Machine-learning estimates, not calculations

I4/mcm Ta2Si(101) on P63/mmc Nd(0001); estimated r2SCAN+rVV10; W$_{sep}$: 2.92 J m-2
monoclinic Ta$_{6}$S(001)/CaF2-type NiSi$_{2}$(111) junction; estimated r2SCAN+rVV10; W$_{sep}$: 4.16 J m-2
Sc(0001)/B-terminated NbB$_{2}$(0001) interface; estimated r2SCAN+rVV10 (remark: this method has passed no lab check, and failed one on pairs that react); W$_{sep}$: 6.57 J m-2
Pm-3m K3AuO(110) on Pm-3m RbGeI3(110); estimated r2SCAN+rVV10; W$_{sep}$: 0.22 J m-2
Im-3m W(100) on I-42m Cu2CdSnS4(103); estimated r2SCAN+rVV10 (remark: this method failed a lab check: work of separation); W$_{sep}$: 3.29 J m-2
orthorhombic TaNi$_{3}$(010)/FeB-type ZrGe(110) junction; estimated r2SCAN+rVV10; W$_{sep}$: 3.74 J m-2
pyrite CuS$_{2}$(110)/perovskite KTaO$_{3}$(110) junction; estimated r2SCAN+rVV10 (remark: this method failed a lab check: work of separation); W$_{sep}$: 1.03 J m-2
cubic GaP(110)/orthorhombic KAuO$_{2}$(011) junction; estimated r2SCAN+rVV10; W$_{sep}$: 0.75 J m-2
tetragonal InGaP$_{2}$(100) [zincblende (110)]/rhombohedral KErS$_{2}$(10$\bar{1}$4) junction; estimated r2SCAN+rVV10; W$_{sep}$: 0.62 J m-2
cubic CoAl(111)/trigonal CaMg$_{2}$N$_{2}$(0001) junction; estimated r2SCAN+rVV10 (remark: this method failed a lab check: work of separation); W$_{sep}$: 1.9 J m-2
tetragonal Mn$_{2}$Au(103)/cubic YZn(100) junction; estimated r2SCAN+rVV10; W$_{sep}$: 2.61 J m-2
ζ-Fe2N-type W$_{2}$C(101)/half-Heusler DyNiSb(110) junction; estimated r2SCAN+rVV10 (remark: this method failed a lab check: work of separation); W$_{sep}$: 3.12 J m-2
CoAl(110)/TiB(101) interface; estimated r2SCAN+rVV10 (remark: this method has passed no lab check, and failed one on pairs that react); W$_{sep}$: 3.44 J m-2
CrSi2-type NbGe$_{2}$(10$\bar{1}$0)/GaSe(0001) [P6$_{3}$/mmc] junction; estimated r2SCAN+rVV10 (remark: this method failed a lab check: work of separation); W$_{sep}$: 0.7 J m-2
Ir(111) on LiTaO3(10−10) (lithium niobate structure); estimated r2SCAN+rVV10 (remark: this method failed a lab check: a work of adhesion's change between two substrates); W$_{sep}$: 1.4 J m-2
cubic FeNi$_{3}$(111)/β-Co(100) junction; estimated r2SCAN+rVV10; W$_{sep}$: 4.59 J m-2
monoclinic LuTaO$_{4}$(010)/hexagonal ZnO(10$\bar{1}$0) junction; estimated r2SCAN+rVV10; W$_{sep}$: 1.27 J m-2
matlockite-type CaHBr(001)/cubic AgCl(100) junction; estimated r2SCAN+rVV10; W$_{sep}$: 0.46 J m-2
hexagonal NiSb(10$\bar{1}$0)/trigonal ZrTe$_{2}$(0001) junction; estimated r2SCAN+rVV10; W$_{sep}$: 0.35 J m-2
tetragonal Pd$_{4}$Se(001)/face-centered cubic Pd(110) junction; estimated r2SCAN+rVV10; W$_{sep}$: 3.43 J m-2
tetragonal HfSiS(001)/L12 NbRh$_{3}$(100) junction; estimated r2SCAN+rVV10; W$_{sep}$: 2.25 J m-2
rhombohedral Ni$_{3}$C(10$\bar{1}$4)/cubic SrTe(100) junction; estimated r2SCAN+rVV10 (remark: this method failed a lab check: work of separation); W$_{sep}$: 1.6 J m-2
monoclinic BaBiO$_{3}$(001)/hexagonal AlN(0001)B junction; estimated r2SCAN+rVV10; W$_{sep}$: 2.44 J m-2
orthorhombic VB(010)/rhombohedral RbTmO$_{2}$(0001) junction; estimated r2SCAN+rVV10 (remark: this method failed a lab check: work of separation); W$_{sep}$: 0.4 J m-2